Output of a DFT surrogate for possibly hypothetical materials (not simulated directly).

## Co3Ir/amorphous HfSiO4 interface, interfacial oxygen 2 nm⁻²
ML-r²SCAN results
remark: a learned potential made the glass; this method failed a lab check
effective work function: 5.02 eV

## crystalline ZrC on amorphous Al2O3
ML-r²SCAN results
remark: a learned potential made the glass; this method failed a lab check
effective work function: 4.32 eV

## TiZr/amorphous ZrO2 interface
ML-r²SCAN results
remark: a learned potential made the glass; this method failed a lab check
effective work function: 3.73 eV

## crystalline Hf3Al/amorphous ZrO2 interface
ML-r²SCAN results
remark: a learned potential made the glass; this method failed a lab check
effective work function: 3.60 eV

## LaSn/amorphous SiO2 interface
ML-r²SCAN results
remark: a learned potential made the glass; this method failed a lab check
effective work function: 3.18 eV

## Sn3Ta/amorphous SiO2 interface
ML-r²SCAN results
remark: a learned potential made the glass; this method failed a lab check
effective work function: 4.29 eV

## crystalline ReZr/amorphous Al2O3 interface, interfacial oxygen 4.5 nm⁻²
ML-r²SCAN results
remark: a learned potential made the glass; this method failed a lab check
effective work function: 3.62 eV

## crystalline Ni3Ir on amorphous HfO2
ML-r²SCAN results
remark: a learned potential made the glass; this method failed a lab check
effective work function: 4.76 eV

## MoW/amorphous ZrO2 interface, interfacial oxygen 4.5 nm⁻²
ML-r²SCAN results
remark: a learned potential made the glass; this method failed a lab check
effective work function: 4.19 eV

## CuGa/amorphous ZrO2 interface
ML-r²SCAN results
remark: a learned potential made the glass; this method failed a lab check
effective work function: 4.02 eV

## Be3Cu/amorphous SiO2 interface
ML-r²SCAN results
remark: a learned potential made the glass; this method failed a lab check
effective work function: 3.92 eV

## IrW/amorphous Al2O3 interface
ML-r²SCAN results
remark: a learned potential made the glass; this method failed a lab check
effective work function: 4.47 eV

## crystalline W3HfN4/amorphous Al2O3 interface, interfacial oxygen 4.5 nm⁻²
ML-r²SCAN results
remark: a learned potential made the glass; this method failed a lab check
effective work function: 4.90 eV

## MoAu/amorphous HfO2 interface
ML-r²SCAN results
remark: a learned potential made the glass; this method failed a lab check
effective work function: 4.35 eV

## crystalline YZrN2/amorphous ZrO2 interface
ML-r²SCAN results
remark: a learned potential made the glass; this method failed a lab check
effective work function: 3.41 eV

## largely disordered LaMg on amorphous ZrO2 with 7 O/nm² between them
ML-r²SCAN results
remark: a learned potential made the glass; this method failed a lab check
effective work function: 3.47 eV